Estimates, from a fitted model

Columns: ML-estimated mean atomic volume [Å³]; ML-estimated thermal conductivity [W/(m K)]
KZr2Se6 | 27.4 2.9
ScSeI | 30.4 2.8
CoBa11Ge5O22 | 17.26 1.7
LuFeCuO4 | 11.43 4.8
RhMnSi2 | 12.36 6.7
W2Rb3Br9 | 31.6 0.8
Ag8H8Cu2F6N4Nb | 12.39 0.69
Hg2BaN2 | 20.3 2.7